# Values estimated by a neural network (not calculations)

ML-r²SCAN run on Ba9CdIn11Ga10 (space group P4/mmm, no. 123) finished: volumetric mass density = 6.03 g/cc
ML-r²SCAN+rVV10 run on LaBiNbO6 (space group Pnma, no. 62) finished: volumetric mass density = 7.00 g/cc
ML-r²SCAN run on V3MoO6 (space group Pmc21, no. 26) finished: volumetric mass density = 5.51 g/cc
ML-r²SCAN+rVV10 run on PbGd4Se3 (space group R-3m, no. 166) finished: volumetric mass density = 8.48 g/cc
ML-r²SCAN run on V2Co3Zn3 (space group Pmmm) finished: volumetric mass density = 8.01 g/cc
ML-r²SCAN+rVV10 run on BAsO3S (space group R3, no. 146) finished: volumetric mass density = 2.82 g/cc
ML-r²SCAN run on DyHoSb (space group P4/nmm) finished: volumetric mass density = 9.1 g/cc
ML-r²SCAN run on CaRhIn (space group Pnma, no. 62) finished: volumetric mass density = 6.59 g/cc
ML-r²SCANh run on Ba2Al2Te5 (space group P1, no. 1) finished: volumetric mass density = 4.73 g/cc
ML-r²SCAN run on MgH4C4O6 (space group I222) finished: volumetric mass density = 2.12 g/cc
ML-r²SCAN+rVV10 run on ordered Ca0.25Sr0.75CO3 (space group R32, no. 155) finished: volumetric mass density = 3.48 g/cc
ML-r²SCAN run on PdTi7 (space group Fm-3m, no. 225) finished: volumetric mass density = 5.54 g/cc